Estimates, from a fitted model

For each compound: ML-estimated volume per atom [Å³]; ML-estimated thermal conductivity [W/(m K)]; ML-estimated highest optical phonon frequency [cm⁻¹]
Eu4C2O4F5 = 14.24 2.38 1038